Approximate values: calculated results with some random noise added.

Applied to the sulfur dopant replacing silicon at film site 5, next to 8 Ti and 1 Si atoms, in sample 3 of an amorphous Ti0.50Si0.50 contact to silicon, approximate HSE06+SOC gives the E_seg relative to the bulk as -3.20 eV.
Note on Sn_Si at the a-Ti0.62(Si,Ge)0.38/Si0.5Ge0.5 contact (sample 3, plane 1, site 1, neighbors: 3 Ti, 2 Ge, 1 Si): E_seg relative to the bulk with approximate HSE06+SOC is -0.20 eV.
For Al in a void of the film (site 1, with 1 Ti, 2 Ge and 1 Si as neighbours) at a contact of amorphous Ti0.50(Si,Ge)0.50 on Si0.5Ge0.5, sample 11, we find the approximate HSE06+SOC E_seg relative to the bulk to be -0.2 eV.
When C substituting for Ge in the film of an amorphous Ti0.50(Si,Ge)0.50 contact on Si0.5Ge0.5 (site 1, 5 Ti and 1 Ge neighbors, sample 13) is treated with approximate r²SCAN (Ansatz, on VASP's structure), the E_seg relative to the bulk is -0.8 eV.
In approximate HSE06+SOC, the E_seg relative to the bulk associated with Sn for Si in plane 1 (site 2, with 2 Mo and 3 Si as neighbours) at a contact of amorphous Mo0.33Si0.67 on Si, sample 1 is about -0.9 eV.
Here the E_seg relative to the bulk for the carbon dopant occupying silicon site 7 (surrounded by 7 Ti, 2 Ge and 1 Si) in the film of an a-Ti0.50(Si,Ge)0.50-on-Si0.5Ge0.5 contact (wide sample 3) is given by approximate r²SCAN (VASP, relaxed) as about -0.77 eV.
The approximate r²SCAN (VASP, relaxed) prediction for the E_seg relative to the bulk of As for Ge in plane 2 (site 1, with 2 Ge and 2 Si as neighbours) at a contact of amorphous Ti0.50(Si,Ge)0.50 on Si0.5Ge0.5, sample 2 is -0.49 eV.
Modelling Sb for Si in plane 2 (site 1, with 4 Si as neighbours) at a contact of amorphous Mo0.33Si0.67 on Si, sample 4 with approximate r²SCAN (VASP, relaxed, force limit: 0.01, spin orbit: False), one finds that the E_seg relative to the bulk is about -0.96 eV.
Turning to B for Si in the film (site 12, with 4 Ti and 4 Si as neighbours) at a contact of amorphous Ti0.33Si0.67 on Si, sample 1, the approximate r²SCAN (Ansatz, on VASP's structure) E_seg relative to the bulk amounts to about -0.58 eV.
For the E_seg relative to the bulk of Sn for Si in plane 1 (site 4, with 4 Ti and 3 Si as neighbours) at a contact of amorphous Ti0.50Si0.50 on Si, sample 1, approximate HSE06+SOC yields -0.2 eV.
[approximate r²SCAN (VASP, relaxed)] The E_seg relative to the bulk for the In dopant occupying Si site 3 in plane 1 of an amorphous Ti0.50Si0.50 contact to Si (2 Ti and 3 Si nearest neighbors, sample 10) is -1.19 eV.
In this work, the E_seg relative to the bulk for the carbon dopant occupying void site 3, next to 1 Ti and 2 Ge atoms, in the amorphous layer of a-Ti0.50(Si,Ge)0.50/Si0.5Ge0.5 contact sample 4 at the approximate r²SCAN (VASP, relaxed, k points: 4) level is -1.39 eV.
For the Se dopant occupying Si site 2 in plane 2 of an amorphous Ti0.50Si0.50 contact to Si (2 Ti and 3 Si nearest neighbors, sample 14), the E_seg relative to the bulk at the approximate r²SCAN (VASP, relaxed) level of theory is about -2.0 eV.
The short answer is that the approximate HSE06+SOC E_seg relative to the bulk for Sb for Si in plane 2 (site 7, with 2 Ti and 4 Si as neighbours) at a contact of amorphous Ti0.50Si0.50 on Si, wide sample 1 is -0.44 eV.
With exchange and correlation described by approximate r²SCAN (VASP, relaxed), the E_seg relative to the bulk for the antimony interstitial at site 1 (4 Ti and 5 Si neighbours) in an amorphous Ti0.50Si0.50 contact layer on silicon (sample 23) is -0.89 eV.
For B for Si in the film (site 4, with 3 Ti, 2 Ge and 2 Si as neighbours) at a contact of amorphous Ti0.50(Si,Ge)0.50 on Si0.5Ge0.5, sample 4, approximate HSE06+SOC gives the E_seg relative to the bulk as about -0.66 eV.
